All values below are estimates from a machine-learned model of what the named method would give, not calculations or measurements. Some random noise has been added.

With exchange and correlation described by ML-predicted r2SCAN, the work of separation after relaxation for the Bi(0001)/V-ended VB2(0001) (aluminium diboride structure) stack with a sheet density of 1.1e15 O atoms per cm² between the layers (remark: not checked against measurements) is about 0.2 J/m².
For an extra H atom between lattice sites at the interface of SiGe(001) with an overlayer of Tl (hcp) (remark: an idealized interface), the ML-predicted r2SCAN solute segregation energy (energy with the dopant at its preferred interface site less that with it in the semiconductor) is -0.74 eV.
Our ML-predicted r2SCAN estimate of the interface segregation energy (lowest-energy interface site minus semiconductor bulk site) for an extra Li atom between lattice sites at the buried interface of amorphous La2O3-covered Si(001) (remark: an idealized interface; a learned potential made the glass) is about -1.80 eV.
In this work, the pair binding strength (energy by which the neutral pair lies below its separate neutral constituents) for the nearest-neighbour configuration of the Ga vacancy and one Au atom in an interstitial position in Ga2O3 at the ML-predicted HSE06 level is 6.32 eV.
With ML-predicted HSE06, the pair binding energy (energy of the isolated neutral defects minus that of the neutral pair) for interstitial Mo adjacent to the Ag interstitial in quartz-type GeO2 is -0.1 eV.
